Au<sub>2</sub>Cr<sub>4</sub>Pd<sub>3</sub> (C2/m, #12) by ML-r2SCAN meta-GGA -> product of bulk resistivity and mean free path (ρ<sub>0λ</sub>) along the optimal axis 16 ×10⁻¹⁶ Ω m²
Ti<sub>0.51</sub>Hf<sub>0.31</sub>La<sub>0.18</sub>O<sub>1.91</sub> glass by ML-r²SCAN+rVV10 (remark: a learned potential made the glass) -> mean bond distance 2.12 angstrom
CuGaPt<sub>2</sub> (Cmcm, #63) by ML-r2SCAN meta-GGA -> estimated SOC-corrected band gap 0.0 eV
SiSnGe4Cl16 (Fmm2) by ML-r²SCAN+rVV10 -> cohesion energy calculated with SO coupling 3.1 eV atom⁻¹